At the ML-r2SCAN with HSE06's shift level, amorphous aluminum zirconium oxide (Zr/(Al+Zr) = 0.07) (remark: a learned potential made the glass; this method failed a lab check) shows a predicted Tauc bandgap E_g of 5.70 eV.

At the ML-r2SCAN with HSE06's shift level, amorphous aluminum germanium tellurium oxide (Ge/(Al+Ge+Te) = 0.16, Te/(Al+Ge+Te) = 0.13) (remark: a learned potential made the glass; this method failed a lab check) shows a predicted Tauc bandgap E_g of 4.55 eV.

At the ML-r2SCAN with HSE06's shift level, amorphous zinc silicon germanium tungsten oxide (Si/(Zn+Si+Ge+W) = 0.25, Ge/(Zn+Si+Ge+W) = 0.14, W/(Zn+Si+Ge+W) = 0.13) (remark: a learned potential made the glass; this method failed a lab check) shows a predicted Tauc bandgap E_g of 4.32 eV.

According to ML-r2SCAN with HSE06's shift, amorphous zirconium tantalum silicon oxide (Ta/(Zr+Ta+Si) = 0.34, Si/(Zr+Ta+Si) = 0.12) (remark: a learned potential made the glass; this method failed a lab check) has a predicted Tauc bandgap E_g of 4.93 eV.

According to ML-r2SCAN with HSE06's shift, amorphous tin sodium tungsten oxide (Na/(Sn+Na+W) = 0.38, W/(Sn+Na+W) = 0.13) (remark: a learned potential made the glass; this method failed a lab check) has a predicted Tauc bandgap E_g of 3.46 eV.

According to ML-r2SCAN with HSE06's shift, amorphous Zr0.43La0.29Hf0.28O1.565N0.193 (remark: a learned potential made the glass; this method failed a lab check) has a predicted Tauc bandgap E_g of 4.01 eV.

At the ML-r2SCAN with HSE06's shift level, amorphous Al59Bi33Ta8 oxide (remark: a learned potential made the glass; this method failed a lab check) shows a predicted Tauc bandgap E_g of 3.98 eV.

According to ML-r2SCAN with HSE06's shift, amorphous aluminum boron calcium hafnium oxide (B/(Al+B+Ca+Hf) = 0.35, Ca/(Al+B+Ca+Hf) = 0.15, Hf/(Al+B+Ca+Hf) = 0.12) (remark: a learned potential made the glass; this method failed a lab check) has a predicted Tauc bandgap E_g of 6.30 eV.

According to ML-r2SCAN with HSE06's shift, amorphous Nb89Te11 oxide (remark: a learned potential made the glass; this method failed a lab check) has a predicted Tauc bandgap E_g of 3.99 eV.

At the ML-r2SCAN with HSE06's shift level, amorphous Ta34Se50S16 (remark: a learned potential made the glass; this method failed a lab check) shows a predicted Tauc bandgap E_g of 2.09 eV.

According to ML-r2SCAN with HSE06's shift, amorphous Si56Ta44 oxide (remark: a learned potential made the glass; this method failed a lab check) has a predicted Tauc bandgap E_g of 5.15 eV.

According to ML-r2SCAN with HSE06's shift, a-SbSeS (atomic ratio Sb:Se:S = 20:10:70) (remark: a learned potential made the glass; this method failed a lab check) has a predicted Tauc bandgap E_g of 1.71 eV.

According to ML-r2SCAN with HSE06's shift, a-Si–Se (7 at.% Si and 93 at.% Se) (remark: a learned potential made the glass; this method failed a lab check) has a predicted Tauc bandgap E_g of 1.53 eV.

According to ML-r2SCAN with HSE06's shift, amorphous silicon calcium titanium oxide (Ca/(Si+Ca+Ti) = 0.13, Ti/(Si+Ca+Ti) = 0.11) (remark: a learned potential made the glass; this method failed a lab check) has a predicted Tauc bandgap E_g of 4.78 eV.

At the ML-r2SCAN with HSE06's shift level, amorphous silicon boron aluminum oxide (B/(Si+B+Al) = 0.14, Al/(Si+B+Al) = 0.06) (remark: a learned potential made the glass; this method failed a lab check) shows a predicted Tauc bandgap E_g of 7.88 eV.

According to ML-r2SCAN with HSE06's shift, a-SnLaON (23.4 at.% Sn, 12.6 at.% La, 60.8 at.% O and 3.2 at.% N) (remark: a learned potential made the glass; this method failed a lab check) has a predicted Tauc bandgap E_g of 3.03 eV.

According to ML-r2SCAN with HSE06's shift, amorphous Si79Zr21 oxynitride with 66% N (remark: a learned potential made the glass; this method failed a lab check) has a predicted Tauc bandgap E_g of 3.61 eV.

At the ML-r2SCAN with HSE06's shift level, a-SiTiCaON (18.6 at.% Si, 10.9 at.% Ti, 6.9 at.% Ca, 59.2 at.% O and 4.5 at.% N) (remark: a learned potential made the glass; this method failed a lab check) shows a predicted Tauc bandgap E_g of 4.26 eV.

According to ML-r2SCAN with HSE06's shift, amorphous yttrium boron oxide (Y0.52B0.48O1.5) (remark: a learned potential made the glass; this method failed a lab check) has a predicted Tauc bandgap E_g of 6.24 eV.

At the ML-r2SCAN with HSE06's shift level, a-Ge–P–Te–S (42 at.% Ge, 27 at.% P, 13 at.% Te and 18 at.% S) (remark: a learned potential made the glass; this method failed a lab check) shows a predicted Tauc bandgap E_g of 0.48 eV.

According to ML-r2SCAN with HSE06's shift, amorphous silicon titanium germanium oxide (Si0.5Ti0.29Ge0.21O2) (remark: a learned potential made the glass; this method failed a lab check) has a predicted Tauc bandgap E_g of 4.81 eV.

According to ML-r2SCAN with HSE06's shift, amorphous titanium tellurium lanthanum oxide (Te/(Ti+Te+La) = 0.25, La/(Ti+Te+La) = 0.15) (remark: a learned potential made the glass; this method failed a lab check) has a predicted Tauc bandgap E_g of 3.80 eV.

At the ML-r2SCAN with HSE06's shift level, amorphous Ca52Si32Hf16 oxide (remark: a learned potential made the glass; this method failed a lab check) shows a predicted Tauc bandgap E_g of 5.94 eV.

According to ML-r2SCAN with HSE06's shift, a-Si–As–Sb (57 at.% Si, 16 at.% As and 27 at.% Sb) (remark: a learned potential made the glass; this method failed a lab check) has a predicted Tauc bandgap E_g of 0.80 eV.